Approximate values from a learned model for materials that may not exist:

When glassy Si$_{29.3}$La$_{4.9}$B$_{3.8}$O$_{42.8}$N$_{19.2}$ is calculated with ML-r2SCAN+rVV10 (remark: a learned potential made the glass), the avg. CN of cations is 4.2.

When glassy Ti-Bi-Nb-O (cation ratio Ti:Bi:Nb = 59:35:6) is calculated with ML-r2SCAN+rVV10 (remark: a learned potential made the glass), the avg. CN of cations is 5.7.